* HfZr3Sn8O24 in P21: ML-r2SCAN shear modulus μ 94 GPa
* Sr2NbB4 in Imm2: ML-r2SCAN+rVV10 E_f -0.3 eV atom⁻¹
* Bi2 In6 Pd1 in P-62m, neutral Pd vacancy (VPd), Pd-rich: ML-r2SCAN E_f 1.3 eV
* Ru1 W3 in Pm-3n: ML-r2SCAN bulk resistivity at room temperature 49 μΩ cm
* amorphous Se0.83Sb0.14As0.03: ML-r2SCAN+D3 (remark: a learned potential made the glass) ΔE_f 0.0 eV atom⁻¹
* Al1 N3 Sr3 in Pnn2, Sr on the Al site (SrAl): ML-r2SCAN with HSE06 band edges (remark: further charges may be stable) (0/-) acceptor level above the valence band 0.9 eV
* Sr4Al6O13 in I-43m: ML-HSE06 E_f -3.1 eV atom⁻¹
* Te dissolved in Cu at 700 K: ML-r2SCAN intergranular segregation free energy -0.9 eV
* Al1 C1 K3 O7 Si1 in P21/m: ML-HSE06 estimated band-gap energy 5.9 eV
* Cd1 Mg1 Rb1 Se4 Tl1 (010) in Pc: ML-r2SCAN surface energy per unit area 0.3 J m⁻²
* Li8 O9 Ta2 in P-1, W substitutional on Ta (WTa): ML-r2SCAN with HSE06 band edges (remark: further charges may be stable) (+/0) donor level above the valence band 4.1 eV
* amorphous B0.61Zr0.39: ML-r2SCAN (remark: a learned potential made the glass) energy of formation -0.5 eV atom⁻¹